Estimated by a model fitted to DFT

wurtzite AlN (P63mc), B_Al-Fe_Al pair | ML-HSE06 | complex binding energy with E_F at the conduction band's bottom: 0.24 eV
monoclinic HfO2, vacancy of O next to interstitial Cr | ML-predicted HSE06 | defect-pair binding energy for v_O(+2) + Cr_i(+2) → v_O–Cr_i(+4): -0.31 eV
silicon, interstitial O paired with interstitial O | ML-predicted HSE06 | energy lowering upon pairing, O_i(0) + O_i(0) → O_i–O_i(0): 0.64 eV
4H-SiC, Cl on the C sublattice directly beside a single Bi atom replacing Si | ML-predicted HSE06 | binding energy for all-neutral constituents: 1.94 eV
rock-salt MgO, Hf_Mg-Ti_Mg complex | surrogate HSE06 | binding energy for all-neutral constituents: 0.52 eV
alpha-quartz GeO2 (P3121), nearest-neighbor pair of Be in place of one Ge atom and Ag in place of one Ge atom | surrogate HSE06 | energy lowering upon pairing, Ag_Ge(-3) + Be_Ge(-2) → Ag_Ge–Be_Ge(-5): -2.53 eV
zinc-blende GaAs (F-43m), Al on Ga's site next to Si on Ga's site | ML-HSE06 | binding energy, neutral complex from neutral partners: -0.02 eV
Hf0.5Zr0.5O2 in hafnia's polar orthorhombic form, with Hf and Zr in alternate (001) planes, complex of substitutional La on the Zr site and Ga at a site normally held by Hf at nearest-neighbour separation | surrogate HSE06 | fixed-charge binding energy for Ga_Hf(-1) + La_Zr(-1) → Ga_Hf–La_Zr(-2): 0.15 eV
monoclinic Ga2O3, nearest-neighbour pair of Lu occupying one Ga site and Li at a site normally held by Ga | ML-predicted HSE06 | binding energy (positive if they attract) (between neutral defects): 0.49 eV
monoclinic ZrO2, complex of an Y_Zr substitution and an extra, interstitial Co atom | ML-estimated HSE06 | binding energy (positive if they attract) (Y_Zr(-1) + Co_i(+3) → Y_Zr–Co_i(+2)): 0.86 eV